Surrogate-model predictions

- antiferrodistortive SrTiO3, complex of substitutional aluminum on the strontium sublattice and zirconium in place of one strontium atom: ML-predicted HSE06 neutral-state association energy 0.02 eV
- α-quartz SiO2 (P3221), interstitial Fe next to an extra, interstitial Li atom: ML-predicted HSE06 (remark: shallow levels aren't counted) thermodynamic charge transition level (+1/-1) from the valence band 6.43 eV
- bixbyite Y2O3, As on Y's site next to interstitial Be: estimated HSE06 binding energy (attraction positive) for As_Y(-2) + Be_i(0) → As_Y–Be_i(-2) 2.24 eV
- wurtzite GaN, substitutional boron on the gallium sublattice next to niobium substituting for gallium: ML-predicted HSE06 Fermi-level-dependent binding energy at the valence band's top 0.21 eV
- HfO2 (Pca21), +2 state of interstitial Ag, polar orthorhombic: ML-estimated r2SCAN kinetic barrier to long-range diffusion 1.66 eV
- baddeleyite (ZrO2), complex of a Sc atom occupying a Zr site and Sn at a Zr site: ML-HSE06 (remark: shallow levels aren't counted) transition level above valence band (-1/-3) 4.33 eV
- bixbyite In2O3, interstitial F in the first coordination shell of an empty O lattice site: ML-estimated HSE06 binding energy (Fermi level at mid-gap) 1.51 eV
- α-Al2O3, Sn on Al's site next to Zr on Al's site: ML-HSE06 pair binding energy at total charge -1 1.14 eV
- orthorhombic Si2N2O, Fe_Si-Se_O complex: estimated HSE06 stabilization energy of the pair in Fe_Si(0) + Se_O(+2) → Fe_Si–Se_O(+2) 2.42 eV
- zinc-blende AlAs (F-43m), Sn on Al's site next to interstitial Cl: ML-estimated HSE06 (remark: shallow levels aren't counted) position of the +2/0 level above the VBM 0.78 eV
- diamond, nearest-neighbor pair of a Co interstitial and As replacing a C atom: ML-predicted HSE06 (remark: shallow levels aren't counted) (0/-1) level measured from the valence band maximum 5.23 eV
- quartz-type GeO2, P_Ge substitution beside a Cd_Ge substitution: estimated HSE06 (remark: shallow levels aren't counted) +2/+1 level relative to the VBM 0.15 eV